Estimates, from a fitted model

ML-estimated high-frequency dielectric constant:
Gd0.1Lu0.9F3 (Pnma) is 2.35
Fe<sub>0.6</sub>Cu<sub>0.4</sub>Sc<sub>2</sub>S<sub>4</sub> is 7.3
LaErGa<sub>6</sub>O<sub>12</sub> is 3.60
Pb<sub>3</sub>SrNb<sub>2</sub>O<sub>9</sub> is 5.5
Mn<sub>2.28</sub>As<sub>0.57</sub>O<sub>4</sub> is 3.73
orthorhombic Rb<sub>1.8</sub>K<sub>0.2</sub>VAgS<sub>4</sub> (Fddd) is 4.59
Sm<sub>6</sub>MoSe<sub>3</sub>O<sub>9</sub> is 5.6
ZrH4S4 is 4.46
MnAg3Br3Cl2 is 4.18
NaCr2O5 is 4.28
SnC is 8.9
PdBr is 7.5
ScMnSbO is 10.3
Tb<sub>3</sub>Zn<sub>6</sub>P<sub>7</sub> is 11.9
As<sub>0.95</sub>Sb<sub>0.05</sub>F<sub>3</sub> is 2.33
Al<sub>2</sub>CoSbO<sub>7</sub> is 3.78
O<sub>2</sub>Xe is 4.05
Cs<sub>2</sub>HfScBr<sub>9</sub> is 3.25
RuAs<sub>3</sub> is 19.7
EuCd1.8Zn0.2P2 is 12.5
Cd<sub>0.98</sub>Zn<sub>0.02</sub>As<sub>2</sub> is 11.3
Cd<sub>0.96</sub>Ca<sub>0.04</sub>F<sub>2</sub> is 2.39
HgIr<sub>2</sub>S<sub>4</sub> is 11.0
Hf<sub>0.98</sub>Pd<sub>0.02</sub>O<sub>2</sub> is 4.47
Be<sub>2</sub>Ag<sub>2</sub>GeO<sub>5</sub> is 3.53
chromium hexafluoride is 2.68
Si<sub>3</sub>Sb<sub>4</sub> is 16.6
SnP2O6 (R3) is 3.00
trigonal EuBe<sub>2</sub>Sb<sub>2</sub> (P-3m1) is 11.7
Si<sub>0.1</sub>Ge<sub>0.9</sub>O<sub>2</sub> is 2.94
Nb0.742Ta0.0229O2 is 4.78
TaSc<sub>3</sub>O<sub>7</sub> is 4.44